Estimates for ideal, clean interfaces

cubic TaN(100)/tetragonal PbBrF(001) junction
functional: surrogate r2SCAN+rVV10
remark: this method failed a lab check: work of separation
work of separation: 0.64 J/m²